Properties predicted by machine learning for materials that may not exist (not first-principles results).

Al₂Sr₂NaH₁₁ (space group I4/mmm, tetragonal) by ML-r²SCAN => hole mass 0.96 m_e
SmPbSe₂O₆Cl (space group P-1, triclinic) by ML-r²SCAN+U => hole mass 3.08 m_e
Cs2BaTa2O7 (space group Fmm2) by ML-r²SCAN, without spin-orbit coupling, averaged at 300 K, over all directions => mean hole mass 3.7 mₑ
SnGa₂CaO₆ (space group P1, triclinic) by ML-r²SCAN => hole mass 6.1 m_e